Neural-network predictions for materials that may not exist.

Q: What does ML-r2SCAN+rVV10 give for amorphous Ge13Te59S28 (remark: a learned potential made the glass)?
A: The Young's modulus is 18.4 GPa.